compound & space group & theory & F_vib(200 K) [meV per atom] \\
\hline
SbO2 & No. 139 & ML-DFT (r2SCAN) & 52.6 \\
MgNi4O5 & No. 12 & ML-r2SCAN+U & 55.6 \\